glassy Zn₀.₇₆Sn₀.₁₃Zr₀.₁₁O₁.₂₄; ML-r²SCAN+rVV10 (remark: a learned potential made the glass); cation coordination number (mean) 4.66
amorphous Si68B22Mg10 oxynitride with 59% N; ML-r²SCAN+rVV10 (remark: a learned potential made the glass); cation coordination number (mean) 3.83
glassy Si₀.₃₆P₀.₃₅Ta₀.₂₉OxNy (N/(N+O) = 0.22); ML-r²SCAN+rVV10 (remark: a learned potential made the glass); cation coordination number (mean) 4.38
glassy Hf₀.₇₉B₀.₁₃Al₀.₀₈O₁.₈₉₅; ML-r²SCAN+rVV10 (remark: a learned potential made the glass); cation coordination number (mean) 5.95
amorphous Mo82Si18 oxide; ML-r²SCAN+rVV10 (remark: a learned potential made the glass); cation coordination number (mean) 4.92
amorphous Hf69Zr14Si9Mo8 oxide; ML-r²SCAN+rVV10 (remark: a learned potential made the glass); cation coordination number (mean) 6.10
glassy In₀.₆₄Y₀.₃₆O₁.₅; ML-r²SCAN+rVV10 (remark: a learned potential made the glass); cation coordination number (mean) 5.75
amorphous Zn46B27Ga19Sn8 oxide; ML-r²SCAN+rVV10 (remark: a learned potential made the glass); cation coordination number (mean) 4.19
amorphous Si56Ta44 oxynitride with 37% N; ML-r²SCAN+rVV10 (remark: a learned potential made the glass); cation coordination number (mean) 4.54
glassy Al₀.₆₅Y₀.₂Hf₀.₁₅O₁.₅₇₅; ML-r²SCAN+rVV10 (remark: a learned potential made the glass); cation coordination number (mean) 5.21
glassy Nb₀.₄₄Y₀.₄Al₀.₀₉Zr₀.₀₇O₁.₉₇₅; ML-r²SCAN+rVV10 (remark: a learned potential made the glass); cation coordination number (mean) 6.17
amorphous In49Si26Sn16W9 oxide; ML-r²SCAN+rVV10 (remark: a learned potential made the glass); cation coordination number (mean) 5.20
glassy Y₀.₄₉Ba₀.₄₃Zr₀.₀₈O₁.₃₂₅; ML-r²SCAN+rVV10 (remark: a learned potential made the glass); cation coordination number (mean) 5.90
glassy Si₀.₅₄Mg₀.₄₆OxNy (N/(N+O) = 0.41); ML-r²SCAN+rVV10 (remark: a learned potential made the glass); cation coordination number (mean) 4.33
amorphous Mo72Al15Y13 oxynitride with 22% N; ML-r²SCAN+rVV10 (remark: a learned potential made the glass); cation coordination number (mean) 5.27
glassy Ba₀.₄₄Ti₀.₂₉Nb₀.₂₇O₁.₆₉₅; ML-r²SCAN+rVV10 (remark: a learned potential made the glass); cation coordination number (mean) 6.31
glassy Si₀.₄₈La₀.₂₂B₀.₂₁Y₀.₀₉O₁.₇₄; ML-r²SCAN+rVV10 (remark: a learned potential made the glass); cation coordination number (mean) 4.75
glassy Ta₀.₉₁Sc₀.₀₉O₂.₄₁; ML-r²SCAN+rVV10 (remark: a learned potential made the glass); cation coordination number (mean) 5.69
amorphous Fe78Si22 oxide; ML-r²SCAN+rVV10 (remark: a learned potential made the glass); cation coordination number (mean) 4.68
amorphous Sn80In12Ni8 oxide; ML-r²SCAN+rVV10 (remark: a learned potential made the glass); cation coordination number (mean) 5.82
glassy Hf₀.₃₅La₀.₃₅Zr₀.₃O₁.₈₂₅; ML-r²SCAN+rVV10 (remark: a learned potential made the glass); cation coordination number (mean) 6.59
amorphous Si56La37B7 oxide; ML-r²SCAN+rVV10 (remark: a learned potential made the glass); cation coordination number (mean) 5.12
glassy Si₀.₅₂Ca₀.₄₈O₁.₅₂; ML-r²SCAN+rVV10 (remark: a learned potential made the glass); cation coordination number (mean) 5.04
glassy Si₀.₈₆P₀.₁₄OxNy (N/(N+O) = 0.79); ML-r²SCAN+rVV10 (remark: a learned potential made the glass); cation coordination number (mean) 4.02
glassy Hf₀.₅₁Zr₀.₂₉Al₀.₁Ti₀.₁O₁.₉₅; ML-r²SCAN+rVV10 (remark: a learned potential made the glass); cation coordination number (mean) 6.22
amorphous Zr52Nb33Hf15 oxide; ML-r²SCAN+rVV10 (remark: a learned potential made the glass); cation coordination number (mean) 6.32
glassy Hf₀.₆₉Al₀.₁₉Ca₀.₁₂O₁.₇₈₅; ML-r²SCAN+rVV10 (remark: a learned potential made the glass); cation coordination number (mean) 6.03
glassy Ta₀.₅Ti₀.₃₄P₀.₁₆O₂.₃₃; ML-r²SCAN+rVV10 (remark: a learned potential made the glass); cation coordination number (mean) 5.26
amorphous Si58Ge25B17 oxide; ML-r²SCAN+rVV10 (remark: a learned potential made the glass); cation coordination number (mean) 3.83
amorphous Hf48Si32Al20 oxide; ML-r²SCAN+rVV10 (remark: a learned potential made the glass); cation coordination number (mean) 5.16
glassy Ba₀.₄₇Ta₀.₃₉Hf₀.₁₄O₁.₇₂₅; ML-r²SCAN+rVV10 (remark: a learned potential made the glass); cation coordination number (mean) 6.44
amorphous As71Zn29 oxide; ML-r²SCAN+rVV10 (remark: a learned potential made the glass); cation coordination number (mean) 4.32